{"formula": "MnNi9Al2", "sg": "P4/mmm", "xc": "ML-r2SCAN", "enthalpy of formation [eV/atom]": -0.34}
{"formula": "Mo3Os–diamond(110) interface", "xc": "ML-r2SCAN", "interfacial energy γ [J/m^2]": 3.98}
{"formula": "KLiThTe3", "sg": "Cmcm", "xc": "ML-r²SCAN and r²SCAN+rVV10", "static k value": 12.4}
{"formula": "monolayer MoSe2 on Ag(100)", "xc": "ML-r²SCAN+rVV10", "work per unit area to rigidly separate the interface [J/m^2]": 0.75}
{"formula": "ZnGeS2", "sg": "Pna2_1", "case": "Ge_Zn–Zn_Ge double antisite, charge: 0", "xc": "ML-r2SCAN", "energy cost of swapping two nearby atoms [eV]": 1.14}
{"formula": "Sc2GeSe5", "sg": "P1", "xc": "ML-HSE06", "predicted bandgap [eV]": 1.48}
{"formula": "Pd8Al2Ge", "sg": "C2/m", "xc": "ML-r2SCAN", "predicted bandgap [eV]": 0.00}
{"formula": "La2TaNbO2N4", "sg": "P1", "xc": "ML-r²SCAN+U", "enthalpy of formation [eV/atom]": -2.25}
{"formula": "Fm-3m K2SiF6(111) on P42/mnm NiF2(110), fit 2", "xc": "ML-r²SCAN+rVV10 with HSE06 band edges", "E_v(film) - E_v(substrate) [eV]": -0.82}
{"formula": "dimolybdenum carbide", "sg": "Pnnm", "xc": "ML-r2SCAN", "ρ(300 K) [uOhm cm]": 22.5}
{"formula": "Ca5Sn3O", "sg": "I4/mcm", "xc": "ML-r2SCAN", "enthalpy of formation [eV/atom]": -1.28}
{"formula": "BaAgZnAlTe4", "sg": "I-4", "xc": "ML-HSE06", "predicted bandgap [eV]": 1.53}
{"formula": "AgNbS3", "sg": "Cmcm", "case": "(001)-oriented surface", "xc": "ML-r²SCAN+rVV10", "work function [eV]": 5.47}
{"formula": "largely disordered TiZr on a-Al2O3", "xc": "ML-r2SCAN", "remark": "a learned potential made the glass; this method failed a lab check", "eWF [eV]": 3.59}
{"formula": "FeCo", "sg": "Pm-3m", "case": "migration of the Co interstitial, path: the easiest", "xc": "ML-r²SCAN on a learned potential's paths", "migration barrier [eV]": 0.35}
{"formula": "β-AlIn0.25Ga0.75O3/β-Al0.5In0.5GaO3 heterojunction, pseudomorphic on β-Ga2O3(001)", "xc": "an ML model of a dielectric-dependent hybrid+SOC", "remark": "this method failed a lab check", "E_v(first layer) - E_v(second layer) [eV]": -0.36}
{"formula": "P4/nmm SrHBr(001) on I-4 Cu2ZnSnS4(100)", "xc": "ML-r²SCAN+rVV10", "remark": "this method failed a lab check", "work of separation (WoS) [J/m^2]": 0.19}
{"formula": "BaAg2SiTeSe3", "sg": "Cm", "xc": "ML-r²SCAN+rVV10", "G-modulus [GPa]": 15.6}
{"formula": "Na4SnMg2S6", "sg": "C2", "xc": "ML-HSE06", "predicted bandgap [eV]": 3.19}
{"formula": "NaLi5P2", "sg": "P4/mmm", "xc": "ML-HSE06", "predicted bandgap [eV]": 1.61}
{"formula": "ReSi on β-Ga2O3(-201)", "xc": "ML-r²SCAN with HSE06 band edges", "remark": "this method failed a lab check", "φ_Bn [eV]": -0.14}
{"formula": "CsLaSiS4", "sg": "P2_12_12_1", "xc": "ML-r²SCAN+rVV10 and HSE06", "static k value": 9.5}
{"formula": "Au3TiTe4", "sg": "P-43m", "xc": "ML-PBEsol+SOC", "ρ(300 K) [uOhm cm]": 114}
{"formula": "C", "sg": "P63/mmc", "case": "dilute Ru solute", "xc": "ML-r²SCAN+rVV10", "solution enthalpy referenced to the pure solute element [eV]": 5.32}